Machine-learning estimates, not calculations

Pm-3m Ti3InN(111) on P63/mmc Re(0001) by ML-predicted r2SCAN+rVV10 → interfacial work of separation 5 J/m2
Mo₂N(001)/AgMg(110) interface by ML-predicted r2SCAN+rVV10 (remark: this method has passed no lab check, and failed one on pairs that react) → interfacial work of separation 2.2 J/m2
orthorhombic IrSi(011) on top of monoclinic ZnWO₄(110) by ML-predicted r2SCAN+rVV10 (remark: this method failed a lab check: work of separation) → interfacial work of separation 2.4 J/m2
cubic TiC(100) on top of hexagonal BeO(101̄0) by ML-predicted r2SCAN+rVV10 (remark: this method failed a lab check: work of separation) → interfacial work of separation 0.7 J/m2
bcc W(111) on top of tetragonal GeO₂(101) by ML-predicted r2SCAN+rVV10 (remark: this method failed a lab check: work of separation) → interfacial work of separation 3.3 J/m2
hcp Os(0001) on top of hexagonal Nb₂GaC(101̄0) by ML-predicted r2SCAN+rVV10 → interfacial work of separation 2.9 J/m2
hexagonal AlB₂(0001) on top of β-Ba₂TiO₄(010) by ML-predicted r2SCAN+rVV10 (remark: this method failed a lab check: work of separation) → interfacial work of separation 0.9 J/m2
wurtz-stannite Cu₂HgSiS₄(010) on top of trigonal CaMg₂As₂(0001) by ML-predicted r2SCAN+rVV10 → interfacial work of separation 0.6 J/m2
Pm-3m PrCd(100) on P63mc ZnO(11-20) by ML-predicted r2SCAN+rVV10 (remark: this method failed a lab check: work of separation) → interfacial work of separation 2.7 J/m2
MgB-terminated MgB₂(101̄4)/TiN(001) interface by ML-predicted r2SCAN+rVV10 (remark: this method has passed no lab check, and failed one on pairs that react) → interfacial work of separation 1.6 J/m2
tetragonal Nb₃Si(100) on top of cubic Mo₃Ga(100) by ML-predicted r2SCAN+rVV10 → interfacial work of separation 5.4 J/m2
Cmcm La3TaO7(001) on F-43m GaP(110) by ML-predicted r2SCAN+rVV10 → interfacial work of separation 1.3 J/m2